Approximate values from a learned model for possibly hypothetical materials (not simulated directly)

cubic CoAl(100)/hexagonal Nb$_3$Te$_4$(10$\bar{1}$0) interface | ML-r2SCAN+rVV10 (remark: this method failed a lab check) | work of separation: 2.8 J/m²
monoclinic Y$_2$SiO$_5$(20$\bar{1}$)/cubic RuSi(100) interface | ML-r2SCAN+rVV10 (remark: this method failed a lab check) | work of separation: 1.4 J/m²
MoSi2-type TaNi$_2$(001)/fcc Mg(100) interface | ML-r2SCAN+rVV10 (remark: this method failed a lab check) | work of separation: 3.2 J/m²
Pm-3m TmMg(100) on Fm-3m Na2Se(110) | ML-r2SCAN+rVV10 (remark: this method failed a lab check) | work of separation: 0.9 J/m²
bcc Mo(111)/rhombohedral Ca$_2$Pt$_3$O$_8$(0001) interface | ML-r2SCAN+rVV10 (remark: this method failed a lab check) | work of separation: 4.2 J/m²
β-BaO$_2$H$_2$(001)/B$_{27}$-TiB(101) interface, lattice match 4 | ML-r2SCAN+rVV10 (remark: this method failed a lab check) | work of separation: 2.0 J/m²
orthorhombic BaAu$_2$P$_4$(001)/orthorhombic OsAs$_2$(001) interface | ML-r2SCAN+rVV10 (remark: this method failed a lab check) | work of separation: 2.0 J/m²
orthorhombic TiGe$_2$(111)/tetragonal KAgO(101) interface | ML-r2SCAN+rVV10 (remark: this method failed a lab check) | work of separation: 0.8 J/m²